Values estimated by a neural network for materials that may not exist:

Formula & Space group & System & Theory & ΔE$_f$ [eV] \\
\hline
Rh$_5$Co$_3$ & P4/mmm & neutral Co vacancy, Co-rich & ML-r2SCAN meta-GGA & 1.65 \\
NiPd$_3$Sn$_4$ & Pm & neutral Ni vacancy, Ni-rich & ML-r2SCAN meta-GGA & 0.94 \\
KLa$_5$V$_2$O$_{13}$ & C2/m & neutral O vacancy, O-rich & ML-r2SCAN meta-GGA & 4.91 \\
SrHf$_4$N$_5$ & I4/m & neutral N vacancy, N-rich & ML-r2SCAN meta-GGA & 3.72 \\
Ca4Mn4MoIr3O24 & P312 & neutral O vacancy, O-rich & ML-r2SCAN+U & 1.68 \\
Zr$_5$Al$_7$Ga$_{21}$O$_{24}$ & R3 & neutral O vacancy, O-rich & ML-r2SCAN meta-GGA & 5.10 \\
C$_2$H$_6$ClCuN$_7$ & P2$_1$/c & neutral N vacancy, N-rich & ML-r2SCAN+rVV10 & 0.08 \\
AgTaO(SeO$_3$)$_2$ & Cmcm & neutral Ag vacancy, Ag-rich & ML-r2SCAN+rVV10 & 1.04 \\
Cu$_2$CdGeO$_4$ & P2$_1$/m & neutral O vacancy, O-rich & ML-r2SCAN meta-GGA & 3.51 \\
MnZn2CuSe2S2 & P4/mmm & neutral Cu vacancy, Cu-rich & ML-r2SCAN meta-GGA & 1.00 \\
Ag2InAlSe4 & I-4 & neutral Se vacancy, Se-rich & ML-r2SCAN meta-GGA & 2.36 \\
Y$_2$CoAs & Amm2 & neutral Co vacancy, Co-rich & ML-r2SCAN meta-GGA & 0.32 \\
kesterite-type Ag$_2$ZnGeSe$_4$ & - & neutral Se vacancy, Se-rich & ML-r2SCAN meta-GGA & 1.93 \\
Rh$_2$VGa & I4/mmm & neutral Ga vacancy, Ga-rich & ML-r2SCAN meta-GGA & 2.91 \\
Ni$_2$Ag$_3$ & C2/c & neutral Ni vacancy, Ni-rich & ML-r2SCAN meta-GGA & 0.63 \\
BaAu3Si & R3m & neutral Si vacancy, Si-rich & ML-r2SCAN meta-GGA & 0.82 \\